# Machine-learning estimates

Compound  Space group  Case  Theory  Remark  Result
Hf<sub>0.7</sub>Lu<sub>0.3</sub>O<sub>1.85</sub>/GaAs  -  -  ML-r2SCAN with hybrid band edges  a learned potential made the glass; this method failed a lab check  CBO (Hf<sub>0.7</sub>Lu<sub>0.3</sub>O<sub>1.85</sub> minus GaAs) 2.12 eV
Sb2SiO5  Cmc21  -  ML-r2SCAN  -  m<sub>h</sub> 2.02 m_e
(11-28)-oriented TiBeSb surface  P6<sub>3</sub>/mmc, No. 194  -  ML-r2SCAN  -  work function 4.22 eV
(110)-oriented YbRh<sub>3</sub>C surface  Pm-3m, No. 221  -  ML-r2SCAN+rVV10  -  work function 3.97 eV
La<sub>9</sub>Te<sub>2</sub>Pt<sub>3</sub>S<sub>4</sub>  P2/c, No. 13  neutral Pt vacancy defect, platinum-rich environment  ML-r2SCAN  -  formation energy 2.47 eV
NbS<sub>2</sub>/1L MoSi<sub>2</sub>N<sub>4</sub> contact  -  -  ML-r2SCAN+rVV10  -  W<sub>ad</sub> (unrelaxed) 0.32 J/m^2
Ca2Fe2Sn4Ge3  P2/m  -  ML-r2SCAN  -  estimated band gap 0.00 eV
(001)-oriented Ti<sub>4</sub>B<sub>3</sub>C<sub>2</sub> surface  P2/m, No. 10  -  an ML model of the study of adsorption in HSE06+D4 (starting from r2SCAN's structures)  -  E<sub>ads</sub> of CO (HSE06+D4) -3.12 eV
Ca3Ti5C5O3  P4/mmm  -  ML-r2SCAN  -  B<sub>0</sub> 172 GPa
(301)-oriented Si<sub>4</sub>Pt<sub>5</sub> surface  I4/mmm, No. 139  -  ML-r2SCAN  -  surface energy γ 1.12 J/m^2
Mg<sub>2</sub>HfO<sub>4</sub>  Pbam, No. 55  -  ML-r2SCAN  -  lattice contribution to the thermal conductivity at room temperature (directional average, single isotope per element, r2SCAN + BTE) 7.4 W/m·K
CaCu4Sn2  I4/mcm  neutral Cu vacancy, Cu-rich  ML-r2SCAN  -  formation energy 0.46 eV
Ge4Y2Te7  R-3m  (0001) surface, from the bulk band edges  ML-HSE06  -  ionisation energy 5.32 eV
AcYAlGaN<sub>4</sub>  P2/c, No. 13  -  ML-r2SCAN  -  conduction-band effective mass 0.57 m_e
cubic LiGa(111) with a cubic Cu(100) overlayer  -  -  ML-r2SCAN+rVV10  this method failed a lab check  work of separation (WoS) 1.87 J/m^2
(2-1-12)-oriented NiHfTeO<sub>6</sub> surface  P-31c, No. 163  -  ML-r2SCAN+U+rVV10  -  ionisation energy 7.02 eV